{"formula": "a-Ge0.81Sc0.19O1.054N0.567", "xc": "an ML model of a learned potential", "volumetric mass density [g cm⁻³]": 4.0}